# Properties predicted by machine learning for known or invented materials (not calculations)

* CuXe5F22As2 [Fmmm]: ML-r²SCAN bulk modulus 14.4 GPa
* β-Ga2O3/β-(AlxGa1−x)2O3 (x = 0.125) heterojunction, strained to β-Al0.75In0.25GaO3 (001): an ML model of a dielectric-dependent hybrid+SOC (remark: this method failed a lab check) electron barrier from the first layer into the second 0.19 eV
* P18H28Br2 [Pmna]: ML-r2SCAN+rVV10 bulk modulus 11.1 GPa
* Ac7GaSe7S8 [P3m1]: ML-r2SCAN+rVV10 hole mass 1.54 m_e